Estimated by a model fitted to DFT

Formula, Theory, Remark, Result
hexagonal ZrB2(0001)/WC-type MoP(10-10) stack, surrogate r2SCAN+rVV10, -, work of separation per unit area 4.74 J/m2
cubic ScPd3(110)/Td-WTe2(001) stack, surrogate r2SCAN+rVV10, -, work of separation per unit area 1.46 J/m2
orthorhombic Sr2In2O5(100)/hexagonal AgCoO2(10-10) stack, surrogate r2SCAN+rVV10, -, work of separation per unit area 1.35 J/m2
Ni(001) on Sn-ended Zr2SnC(0001) (211 MAX structure), surrogate r2SCAN+rVV10, "this method has passed no lab check, and failed one on pairs that react", interface separation energy 3.73 J/m2
fcc Au(100)/monoclinic HfTe3(001) stack, surrogate r2SCAN+rVV10, -, work of separation per unit area 1.2 J/m2
monoclinic Pt6Si5(001)/zinc-blende ZnTe(110) stack, surrogate r2SCAN+rVV10, this method failed a lab check: work of separation, work of separation per unit area 1.21 J/m2
tetragonal BaNb4O6(001)/AlB2-type YSi2(11-20) stack, surrogate r2SCAN+rVV10, -, work of separation per unit area 1.25 J/m2
hexagonal Tm(0001)/orthorhombic LaOS(201) stack, surrogate r2SCAN+rVV10, this method failed a lab check: work of separation, work of separation per unit area 2.89 J/m2
P63/mmc Zr(10-10) on P63/mmc VP(10-10), surrogate r2SCAN+rVV10, -, work of separation per unit area 3.76 J/m2
Ag(111) on top of Y-terminated YB2(11−21), surrogate r2SCAN+rVV10, "this method has passed no lab check, and failed one on pairs that react", interface separation energy 1.65 J/m2
hexagonal MoS2(0001)/tetragonal Ba4Sb2O(001) stack, surrogate r2SCAN+rVV10, -, work of separation per unit area 0.49 J/m2
tetragonal TiAl(001)/cubic ZrMo2(111) stack, surrogate r2SCAN+rVV10, -, work of separation per unit area 5.34 J/m2